Surrogate-model predictions

Formula  Symmetry  System  Method  Remark  Result
wurtzite BeO  -  complex of interstitial copper and an extra, interstitial hydrogen atom  ML-estimated HSE06  shallow levels aren't counted  0/-2 level, VBM-referenced 8.28 eV
2H-MoS2  P63/mmc  silver at a molybdenum site paired with titanium replacing a molybdenum atom  ML-predicted HSE06  -  binding energy (positive if they attract) (Ag_Mo(-1) + Ti_Mo(-2) → Ag_Mo–Ti_Mo(-3)) -0.36 eV
cubic Sc2O3  Ia-3  Hf on Sc's site next to interstitial H  ML-predicted HSE06  shallow levels aren't counted  +2/0 transition level relative to the CBM (downward) 2.28 eV
hexagonal GaN  -  Na_Ga-Na_Ga pair  estimated HSE06  -  stabilization energy of the pair in Na_Ga(-2) + Na_Ga(-1) → Na_Ga–Na_Ga(-3) -0.4 eV
silicon  -  Sb-on-Si substitution adjacent to one Na atom in an interstitial position  surrogate HSE06  -  binding energy (positive if they attract) (Fermi level at mid-gap) -0.39 eV
AlAs  -  Ni_int in the +1 charge state, zinc-blende  ML-predicted r2SCAN  -  rate-limiting migration barrier 0.33 eV
GaSb-I  -  Re occupying one Ga site with the Y-on-Ga substitution as its nearest neighbour  ML-HSE06  -  neutral-state association energy 0.13 eV
tetragonal SrTiO3  -  Fe substituting for Ti as a nearest neighbour of Hf at a site normally held by Sr  surrogate HSE06  shallow levels aren't counted  transition level above valence band (+4/+3) 0.31 eV
germanium  -  Ga on Ge's site next to Te on Ge's site  ML-predicted HSE06  -  binding energy (positive if they attract) (Fermi level at mid-gap) 0.83 eV
w-AlN  -  one La atom in place of a host Al atom as a nearest neighbour of the Co_i defect  surrogate HSE06  -  equilibrium binding energy at the valence band's top -0.12 eV
polar orthorhombic HfO2  -  complex of a Cd_Hf substitution and a N_i interstitial  estimated HSE06  -  defect-pair binding energy for Cd_Hf(-2) + N_i(+2) → Cd_Hf–N_i(0) 1.43 eV
α-quartz SiO2  P3221  substitutional Lu on the Si sublattice paired with a missing Si atom  ML-predicted HSE06  shallow levels aren't counted  thermodynamic -3/-5 level above the valence band 6.46 eV
fluorite CaF2  -  nearest-neighbor pair of a Ca vacancy and a Mo atom occupying a Ca site  ML-predicted HSE06  shallow levels aren't counted  energy of the -2/-3 transition above the valence band top 8.93 eV
monoclinic Ga2O3  -  Ge_Ga-Sb_Ga pair  surrogate HSE06  shallow levels aren't counted  ε(+3/+1) referenced to the valence band edge 3.03 eV
MgO  Fm-3m  interstitial Ag atoms [+2], rock-salt  ML-r2SCAN  -  migration barrier 1.19 eV
4H-SiC  -  S on C's site next to Sn on Si's site  ML-predicted HSE06  shallow levels aren't counted  depth of the +2/+1 level below the CBM 0.65 eV
wurtzite ZnO  -  complex of a Mg_Zn substitution and Se at an O site  ML-estimated HSE06  shallow levels aren't counted  +2/+1 ionization level above the VBM 0.17 eV
zinc-blende GaAs  -  Ag substituting for Ga immediately neighbouring In on the Ga sublattice  ML-estimated HSE06  shallow levels aren't counted  thermodynamic charge transition level (-1/-2) from the valence band 0.59 eV
beta-Si3N4  P63/m  beryllium atom occupying a silicon site paired with strontium on the silicon site  ML-predicted HSE06  shallow levels aren't counted  ε(0/-1) measured down from the conduction band edge 4.52 eV
α-Al2O3  -  In_Al-N_i pair  ML-HSE06  -  Fermi-level-dependent binding energy at the valence band's top 0.04 eV
crystalline InGaZnO4, with Ga and Zn ordered in rows  -  Ca_Zn-F_O pair  ML-estimated HSE06  -  equilibrium binding energy at mid-gap 0.18 eV
α-quartz GeO2  P3121  Li on Ge's site next to interstitial H  estimated HSE06  -  binding energy of the complex formed via Li_Ge(-3) + H_i(+1) → Li_Ge–H_i(-2) 3.53 eV
cuprite Cu2O  -  carbon in place of one oxygen atom next to sodium substituting for copper  ML-estimated HSE06  -  binding energy of the neutral pair -0.16 eV
monoclinic ZrO2  -  Mg on Zr's site next to Mn on Zr's site  surrogate HSE06  shallow levels aren't counted  -3/-4 level relative to the VBM 3.36 eV
CoSi2  -  Al substituting Si and migrating via a Si vacancy, fluorite-type  surrogate r2SCAN  -  migration barrier 2.02 eV
zircon, ZrSiO4  -  Ta at a Zr site next to substitutional Y on the Si sublattice  estimated HSE06  shallow levels aren't counted  transition level below conduction band (0/-1) 1.05 eV
sinoite (Si2N2O)  -  one Ag atom in place of a host Si atom as a nearest neighbour of N at a site normally held by O  ML-estimated HSE06  shallow levels aren't counted  ε(+1/0) above the valence band maximum 0.83 eV
rhombohedral LaAlO3  -  Sn on La's site next to interstitial Cl  ML-estimated HSE06  shallow levels aren't counted  thermodynamic charge transition level (0/-2) from the valence band 4.05 eV
C-type Y2O3  -  Te in place of one O atom next to a vacancy on the Y site  estimated HSE06  -  pair binding energy at total charge +3 6.06 eV
zinc-blende ZnS  F-43m  As_Zn-Na_Zn complex  estimated HSE06  shallow levels aren't counted  thermodynamic charge transition level (0/-1) from the valence band 2.6 eV
TiO2  I41/amd  migration of interstitial nickel, anatase, charge +1  surrogate r2SCAN  -  hopping barrier for long-range diffusion 0.69 eV
zinc-blende BAs  -  zinc in place of one boron atom beside silicon in place of one arsenic atom  ML-estimated HSE06  -  Fermi-level-dependent binding energy at the conduction band's bottom -0.77 eV